Surrogate-model predictions

compound  method  remark  W_sep [J/m²]
Pt(111) on HfC(001) (rock salt structure)  ML-r²SCAN+rVV10  this method has passed no lab check, and failed one on pairs that react  3.63
Fd-3m ZrMo2(110) on top of P213 CoSi(110)  ML-r²SCAN+rVV10  -  4.57
P6/mmm YSi2(10-10) on Fm-3m LaP(100)  ML-r²SCAN+rVV10  this method failed a lab check: work of separation  1.05
P4/nmm TaMoN(001) on top of Pm-3m FeCo(110)  ML-r²SCAN+rVV10  -  2.4
P21212 Pd7Se4(100) on top of Cmcm TiSi2(010)  ML-r²SCAN+rVV10  -  3.3
Pm-3m Ti3AlN(100) on Pmn21 Te2SO7(010)  ML-r²SCAN+rVV10  this method failed a lab check: work of separation  0.95
RuAl(110) bonded to SrMoO4(001)  ML-r²SCAN+rVV10  this method failed a lab check: a work of adhesion's change between two substrates  0.9
I4/mmm TiGa3(101) on top of Fm-3m Rb2SnCl6(111)  ML-r²SCAN+rVV10  this method failed a lab check: work of separation  0.8
K(110) bonded to tetragonal zirconia-type HfO2(001)  ML-r²SCAN+rVV10  this method failed a lab check: a work of adhesion's change between two substrates  0.76
P63/mcm Sc5Si3(10-10) on top of R-3 Pd20Te7(01-12)  ML-r²SCAN+rVV10  -  3.45
AgMg(110) bonded to VN(110)  ML-r²SCAN+rVV10  this method has passed no lab check, and failed one on pairs that react  2.27
P4/mbm V3B2(110) on top of R-3m PdCoO2(01-12)  ML-r²SCAN+rVV10  -  4.37
Fd-3m LuRh2(111) on top of Fm-3m Pt(100)  ML-r²SCAN+rVV10  -  4.9
F-43m CdTe(110) on top of Pm-3m RbCaF3(110)  ML-r²SCAN+rVV10  -  0.64
P6/mmm BaAg5(11-21) on top of I4/mmm KAgO(101)  ML-r²SCAN+rVV10  this method failed a lab check: work of separation  0.97
Pm-3m HoTl(100) on P63/mmc Co(0001)  ML-r²SCAN+rVV10  -  3.37
P-4m2 HgCdTe2(100) [zincblende (110)] on Pm-3m KMgF3(110)  ML-r²SCAN+rVV10  -  0.27
P2/c YTaO4(001) on F-43m NbRuSb(110)  ML-r²SCAN+rVV10  -  1.32
Cmcm Y3Ge4(001) on top of Pm-3m SrHg(110)  ML-r²SCAN+rVV10  -  1.39
Fm-3m ThSe(100) on top of P63/mmc Be(0001)  ML-r²SCAN+rVV10  -  1.93
Pm-3m ScPd3(111) on top of Fm-3m Na2Se(110)  ML-r²SCAN+rVV10  this method failed a lab check: work of separation  1.2
Pnma TiB(001) on top of Pmmn Ag3Sn(001)  ML-r²SCAN+rVV10  -  2.66
P63/mmc Cr2AlC(0001) on top of Fm-3m Ni(111)  ML-r²SCAN+rVV10  -  5.43
Cmcm ZrTe5(010) on top of P-3m1 CaMg2Bi2(0001)  ML-r²SCAN+rVV10  this method failed a lab check: work of separation  0.38